These calculated values have been blurred a little, so none is exact.

Our approximate PBE0 estimate of the transition level above valence band (0/-2) for B on the Be site adjacent to interstitial H in alpha-BeO is about 7.71 eV.
If approximate HSE06 is used for Li on Zn's site next to Si on Zn's site in wurtzite ZnO (P63mc) (remark: Li_Zn probably holds its hole too weakly here), the resulting binding energy (positive if they attract) (Fermi level at the conduction band's bottom) is about 0.89 eV.
The hole barrier from the first layer into the second that approximate HSE06 + spin-orbit coupling assigns to the GaSb/In₀.₀₆₂₅Al₀.₉₃₇₅P₀.₁₂₅Sb₀.₈₇₅ heterojunction, coherently strained to (001)-oriented GaSb is about 0.51 eV.
Question: For Tl_Ge or Tl_Si at the Si₀.₅Ge₀.₅/Si(111) interface (0.65×10¹⁴ per cm²) (remark: the alloy is an ordered stand-in), what is the segregation energy (from the interior of Si) in approximate r2SCAN? Answer: -0.08 eV.
Estimated binding energy (positive if they attract) (between neutral defects) for N on the S site adjacent to a Mo vacancy in molybdenite (MoS₂) (P6₃/mmc) (remark: N_S–v_Mo can rearrange into a lower defect) (approximate HSE06): 0.9 eV.
For C on the O site adjacent to Ti on the Hf site in ferroelectric orthorhombic HfO₂, the approximate r2SCAN lowest energy found relative to the nearest pair (charge -2, 4.16 Å apart) is 0.80 eV.
The table lists the approximate r2SCAN+rVV10 with HSE06 band edges electron barrier for tetragonal InGaAs₂(112) [zincblende (110)] with an orthorhombic Hf₃AlN(001) overlayer (remark: this method failed a lab check: a barrier's change between two metals on one substrate) as about 0.4 eV.
Next is the phosphorus impurity occupying germanium site 4, surrounded by 2 Ti and 4 Ge atoms, in atomic layer 1 of the junction between Si₀.₅Ge₀.₅ and amorphous Ti₀.₅₀(Si,Ge)0.50 (sample 3), where approximate r2SCAN (VASP, relaxed) puts the segregation energy from the bulk at about -1.04 eV.
